Surrogate-model predictions

Crystal  Space group  Case  Functional  Result
polar orthorhombic HfO2  -  nearest-neighbor pair of interstitial Li and Li substituting for Hf  ML-predicted HSE06  binding energy in the neutral charge state 5.55 eV
silicon  -  nearest-neighbour configuration of a single Cu interstitial and the Pd_Si substitutional defect  estimated HSE06  binding energy for Pd_Si(-1) + Cu_i(+1) → Pd_Si–Cu_i(0) 0.87 eV
θ-Al2O3  C2/m  Mn on Al's site next to a vacancy of Al  ML-HSE06  binding energy when E_F lies at mid-gap 0.18 eV
hexagonal BN  -  extra Ni atom between lattice sites and Ga at a site normally held by B on neighbouring sites  ML-HSE06  binding energy (positive if they attract) (Ga_B(0) + Ni_i(+1) → Ga_B–Ni_i(+1)) 0.63 eV
wurtzite AlN  -  first-neighbour pair formed by one Mn atom in place of a host Al atom and the Y-on-Al substitution  estimated HSE06  pair binding energy at total charge +1 0.22 eV
4H-SiC  -  Zn at a site normally held by C directly beside the C_i defect  ML-HSE06  binding energy (positive if they attract) (Zn_C(-2) + C_i(0) → Zn_C–C_i(-2)) 1.11 eV
β-Ga2O3  -  Be at a site normally held by Ga immediately neighbouring the N_i defect  ML-predicted HSE06  binding energy with the Fermi level at mid-gap 1.23 eV